According to ML-HSE06, the H self-interstitial (H_i) in CaAuO4·H2O (space group P-1, triclinic) (remark: further charges may be stable) has a charge-state transition level (+1/0) referenced to the VBM of 1.56 eV.

According to ML-r²SCAN with HSE06 band edges, interstitial O in Zn2GeO4 (space group P21/c) (remark: further charges may be stable) has a charge-state transition level (+1/0) referenced to the VBM of 1.20 eV.

According to ML-r²SCAN with HSE06 band edges, antisite Sc on the S sublattice (Sc_S) in Ag2S4ScY (space group P2/m, monoclinic) (remark: further charges may be stable) has a charge-state transition level (+1/0) referenced to the VBM of 1.45 eV.

According to ML-HSE06, antisite As on the La sublattice (As_La) in As2ILaO9 (space group Pbcm, orthorhombic) (remark: further charges may be stable) has a charge-state transition level (+1/0) referenced to the VBM of 1.08 eV.

According to ML-HSE06, Se vacancy in YBi3Se6 (space group P21/m) (remark: further charges may be stable) has a charge-state transition level (+1/0) referenced to the VBM of 0.95 eV.

According to ML-r²SCAN with HSE06 band edges, interstitial O in C17H20N2O (space group P1) (remark: further charges may be stable) has a charge-state transition level (+1/0) referenced to the VBM of 0.43 eV.

According to ML-HSE06, a Gd substitutional on Mg (Gd_Mg) in cotunnite-type magnesium hydride (remark: further charges may be stable; 4f levels left out) has a charge-state transition level (+1/0) referenced to the VBM of 4.01 eV.

At the ML-HSE06 level, a Te-site vacancy (V_Te) in CsSiTe3 (space group Cc, monoclinic) (remark: further charges may be stable) shows a charge-state transition level (+1/0) referenced to the VBM of 0.27 eV.

At the ML-r²SCAN with HSE06 band edges level, a Si substitutional on Sr (Si_Sr) in CuLiO2Sr (space group P4_122, tetragonal) (remark: further charges may be stable) shows a charge-state transition level (+1/0) referenced to the VBM of 1.81 eV.

According to ML-r²SCAN+rVV10 with HSE06 band edges, an Al substitutional on Mg (Al_Mg) in Bi2CaMg2 (space group P-3m1, trigonal) (remark: further charges may be stable) has a charge-state transition level (+1/0) referenced to the VBM of 0.97 eV.

According to ML-r²SCAN with HSE06 band edges, a Be substitutional on B (Be_B) in aragonite-type praseodymium borate (remark: further charges may be stable; 4f levels left out) has a charge-state transition level (+1/0) referenced to the VBM of 0.87 eV.

At the ML-DD-RSH-CAM level, an O-site vacancy (V_O) in GdHo3O6 (space group Ia-3, cubic) (remark: further charges may be stable; 4f levels left out) shows a charge-state transition level (+1/0) referenced to the VBM of 5.09 eV.

According to ML-r²SCAN with HSE06 band edges, antisite P on the Ac sublattice (P_Ac) in AcO9P3 (space group C222_1, orthorhombic) (remark: further charges may be stable) has a charge-state transition level (+1/0) referenced to the VBM of 2.05 eV.

At the ML-r²SCAN+rVV10 with HSE06 band edges level, a Pm substitutional on Ni (Pm_Ni) in Cs2Ni3S4 (space group P6_3/mmc, hexagonal) (remark: further charges may be stable; 4f levels left out) shows a charge-state transition level (+1/0) referenced to the VBM of 1.37 eV.

At the ML-DD-RSH-CAM level, an O-site vacancy (V_O) in K3OPo2Rb3 (space group P-3m1, trigonal) (remark: further charges may be stable) shows a charge-state transition level (+1/0) referenced to the VBM of 2.46 eV.

At the ML-r²SCAN with HSE06 band edges level, a Hf-site vacancy (V_Hf) in Cu2HfO3 (space group P-62m, hexagonal) (remark: further charges may be stable) shows a charge-state transition level (+1/0) referenced to the VBM of 0.32 eV.